Rough figures, taken from calculations and perturbed at random

crystal & symmetry & case & method & remark & result \\
\hline
monoclinic HfO2 & - & 1NN complex of a single S atom replacing O with the Ba-on-Hf substitution & approximate HSE06 & - & binding energy (positive if they attract) (Ba_Hf(-2) + S_O(+2) → Ba_Hf–S_O(0)) 2.3 eV \\
α-Al2O3 & - & nitrogen at an oxygen site paired with a missing oxygen atom & approximate HSE06 & - & charge-conserving binding energy for N_O(+2) + v_O(+2) → N_O–v_O(+4) -0.15 eV \\
hexagonal La2O3 & P-3m1 & N replacing an O atom next to a vacancy on the La site & approximate HSE06 & N_O(+4) may not be converged & pair binding energy at total charge +1 3.3 eV \\
germanium & - & 1NN complex of B occupying one Ge site with Bi substituting for Ge & approximate HSE06 & - & binding energy for E_F pinned at the valence band's top 0.25 eV \\
zinc-blende InP & - & -2 state of substitutional Zr on the In sublattice diffusing with a In vacancy & approximate r2SCAN & - & migration barrier (in all three dimensions) 1.93 eV \\
Hf0.5Zr0.5O2 in hafnia's polar orthorhombic form, with Hf and Zr in alternate (001) planes & - & complex of Ta substituting for Hf and a H interstitial & approximate HSE06 & - & binding energy (Fermi level at the host's own trapped hole's level) -0.38 eV \\
Mo & - & Ge_Mo-V_Mo pair, bcc & approximate r2SCAN & - & energy barrier for diffusion (excluding formation) (in all three dimensions) 1.69 eV \\
hafnon (HfSiO4) & - & first-neighbour pair formed by a vacant O site and the Al-on-Si substitution & approximate HSE06 & - & binding energy (positive if they attract) (Al_Si(-1) + v_O(+2) → Al_Si–v_O(+1)) 0.99 eV \\
bulk hexagonal BN & - & C(i) carrying total charge -2 & approximate HSE06 & - & migration barrier (within the (0 0 1) plane) 0.79 eV \\
SiO2 & - & Li(i)(+1), α-quartz & approximate r2SCAN & - & migration barrier (along [0 0 1]) 0.32 eV \\
GaN & - & K interstitial carrying total charge +1, wurtzite & approximate HSE06 & - & kinetic barrier to long-range diffusion (within the (0 0 1) plane) 0.42 eV \\
zinc-blende SiGe & F-43m & interstitial F next to interstitial F, an ordered alloy & approximate HSE06 & F_i–F_i(0) can rearrange into a lower defect; at or just beyond a band edge in HSE06 & 0/-2 ionization level above the VBM 1.42 eV \\
AlN & P63mc & S hopping via vacancies, wurtzite, on N's site, paired with a vacancy of N, charge +2 & approximate HSE06 & The guest and the vacancy have formal charges of one sign, so they may repel, and be kept together only by the definition & diffusion barrier (within the (0 0 1) plane) 5.29 eV \\
zinc-blende GaAs & - & Te on the As site beside N at an As site & approximate HSE06 & - & binding energy with pair and constituents neutral 0.36 eV \\
diamond cubic Si & - & complex of the In-on-Si substitution and a single Au atom replacing Si at nearest-neighbour separation & approximate HSE06 & - & transition level above valence band (0/-1) 0.36 eV \\
β-Si3N4 & - & first-neighbour pair formed by Al on the Si sublattice and B at a site normally held by Si & approximate HSE06 & - & position of the -1/-2 level above the VBM 1.96 eV \\
InGaZnO4 & P2/m & nearest-neighbor pair of a F interstitial and Li in place of one Zn atom, an ordered alloy & approximate HSE06 & Li_Zn–F_i(+2) can rearrange into a lower defect; Li_Zn–F_i can rearrange into a lower defect & +2/+1 level relative to the VBM -0.01 eV \\
Y2O3 & Ia-3 & migration of interstitial palladium, bixbyite, charge 0 & approximate r2SCAN & - & hopping barrier for long-range diffusion (in all three dimensions) 0.35 eV \\
GaP & F-43m & interstitial Sn [+2], zinc-blende & approximate r2SCAN & - & migration barrier (in all three dimensions) 0.72 eV \\
m-ZrO2 & - & Al_Zr-Ga_Zr pair & approximate HSE06 & the host may rearrange around Al_Zr–Ga_Zr(+2); the host may rearrange around Al_Zr–Ga_Zr(+1) & E(+2/+1) − E_VBM 0.55 eV \\
zircon, ZrSiO4 & - & H_i defect adjacent to a vacancy left by a missing O atom & approximate HSE06 & - & -1/-2 transition level relative to the CBM (downward) 0.65 eV \\
SnO2 & P42/mnm & Sb(i) [+3], rutile & approximate HSE06 & - & migration enthalpy (along [1 -1 0]) 0.96 eV \\
YF3 & - & Ni_int^0, orthorhombic & approximate r2SCAN & - & activation energy for migration (along [0 1 0]) 1.14 eV \\
CaF2 & Fm-3m & vacancy-mediated beryllium diffusion, fluorite-type, on Ca's site, paired with a vacancy of Ca, charge -2 & approximate r2SCAN & - & migration barrier (in all three dimensions) 1.64 eV \\
4H-SiC & P63mc & complex of a Ge atom occupying a Si site and P in place of one Si atom & approximate HSE06 & - & binding energy (Fermi level at the valence band's top) -0.2 eV \\
β-Ga2O3 & - & Zn_Ga-Ga_i complex & approximate HSE06 & at or just beyond a band edge in HSE06 & thermodynamic +2/0 level above the valence band 4.27 eV \\
TiO2 & I41/amd & migration of interstitial N, anatase, charge -1 & approximate HSE06 & - & rate-limiting migration barrier (within the (0 0 1) plane) 2.14 eV \\